Surrogate-model predictions

When Pnma CaSnO3(100) on Fd-3m Si(110) is calculated with surrogate r²SCAN+rVV10, the work of separation per unit area is 2.76 J m⁻². When Ce (111) on Hf-terminated aluminium diboride-structured HfB2 (0001) is calculated with surrogate r²SCAN+rVV10 (remark: this method has passed no lab check, and failed one on pairs that react), the interface separation energy is 3.1 J m⁻². When I4/mmm TiAl3(001) on I4/mmm Ba2ZrO4(001) is calculated with surrogate r²SCAN+rVV10 (remark: this method failed a lab check: work of separation), the work of separation per unit area is 1.12 J m⁻². When Ba2ZnN2 (110) grown on CaBr2 (010) is calculated with surrogate r²SCAN+rVV10, the work of separation per unit area is 0.62 J m⁻². We ran surrogate r²SCAN+rVV10 on Nb3Sn (111) grown on TiAl (101) and found that its work of separation per unit area is 3.24 J m⁻². When W2B (001) grown on Sb2Se3 (100) is calculated with surrogate r²SCAN+rVV10 (remark: this method failed a lab check: work of separation), the work of separation per unit area is 2.94 J m⁻². We ran surrogate r²SCAN+rVV10 on Pb(111) on BeAl2O4(101) (olivine structure) (remark: this method failed a lab check: a work of adhesion's change between two substrates) and found that its interface separation energy is 0.68 J m⁻². We ran surrogate r²SCAN+rVV10 on V5Si3 (100) grown on ScAl3 (100) and found that its work of separation per unit area is 3.5 J m⁻². When Ag (110) grown on VN (100) is calculated with surrogate r²SCAN+rVV10, the work of separation per unit area is 1.4 J m⁻². We ran surrogate r²SCAN+rVV10 on BaGeO3 (001) grown on Bi2Te3 (0001) and found that its work of separation per unit area is 0.26 J m⁻². We ran surrogate r²SCAN+rVV10 on TiGe2 (111) grown on MgI2 (01-11) (remark: this method failed a lab check: work of separation) and found that its work of separation per unit area is 0.3 J m⁻². We ran surrogate r²SCAN+rVV10 on Ce (001) on ilmenite-structured MgTiO3 (10−14) (remark: this method failed a lab check: a work of adhesion's change between two substrates) and found that its interface separation energy is 1.69 J m⁻². We ran surrogate r²SCAN+rVV10 on BaSnO3 (100) grown on Ba2CaWO6 (110) and found that its work of separation per unit area is 3.08 J m⁻². We ran surrogate r²SCAN+rVV10 on Ir (111) grown on PtSn2 (110) and found that its work of separation per unit area is 2.91 J m⁻². When C2/c YNbO4(010) on P-3m1 La2O3(0001) is calculated with surrogate r²SCAN+rVV10, the work of separation per unit area is 1.25 J m⁻². We ran surrogate r²SCAN+rVV10 on NbIr3 (100) grown on Ta2C (10-10) and found that its work of separation per unit area is 6.55 J m⁻². We ran surrogate r²SCAN+rVV10 on Pm-3m Ba3SnO(100) on Fd-3m Ti2C(100) and found that its work of separation per unit area is 1.49 J m⁻². We ran surrogate r²SCAN+rVV10 on Pt3Sn (111) on C40-structured TaSi2 (10−11) (remark: this method has passed no lab check, and failed one on pairs that react) and found that its interface separation energy is 3.47 J m⁻². When R-3m Sb2Te3(0001) on P42/nmc HfO2(100) is calculated with surrogate r²SCAN+rVV10, the work of separation per unit area is 0.47 J m⁻². When LaH2 (111) grown on RuSi (100) is calculated with surrogate r²SCAN+rVV10 (remark: this method failed a lab check: work of separation), the work of separation per unit area is 2.78 J m⁻². We ran surrogate r²SCAN+rVV10 on PtSb (10-11) grown on Ga (100) and found that its work of separation per unit area is 2.04 J m⁻². When Ti (0001) on X1 oxyorthosilicate-structured La2SiO5 (−101) is calculated with surrogate r²SCAN+rVV10 (remark: this method failed a lab check: a work of adhesion's change between two substrates), the interface separation energy is 1.74 J m⁻². We ran surrogate r²SCAN+rVV10 on Fd-3m NdPt2(100) on P-3m1 Ho2O2Se(01-11) (remark: this method failed a lab check: work of separation) and found that its work of separation per unit area is 1.55 J m⁻². We ran surrogate r²SCAN+rVV10 on Ru4Si3 (010) grown on V (110) and found that its work of separation per unit area is 5.75 J m⁻². When Nb2C (201) grown on Ti3AlC (100) is calculated with surrogate r²SCAN+rVV10, the work of separation per unit area is 4.54 J m⁻². We ran surrogate r²SCAN+rVV10 on Er (0001) grown on PtAl (111) and found that its work of separation per unit area is 4.07 J m⁻². When CuAu (001) grown on GaSb (100) is calculated with surrogate r²SCAN+rVV10 (remark: this method failed a lab check: work of separation), the work of separation per unit area is 2.1 J m⁻². When Rh (110) grown on Ca2GeO4 (010) is calculated with surrogate r²SCAN+rVV10 (remark: this method failed a lab check: work of separation), the work of separation per unit area is 1.29 J m⁻². When LaGa2 (0001) grown on MgB2 (10-11) is calculated with surrogate r²SCAN+rVV10, the work of separation per unit area is 1.97 J m⁻². We ran surrogate r²SCAN+rVV10 on Al (100) grown on PtTe (0001) and found that its work of separation per unit area is 0.87 J m⁻². We ran surrogate r²SCAN+rVV10 on Pd (110) grown on YIr2 (110) and found that its work of separation per unit area is 4.79 J m⁻². When K (111) grown on Rh (100) is calculated with surrogate r²SCAN+rVV10, the work of separation per unit area is 1.46 J m⁻².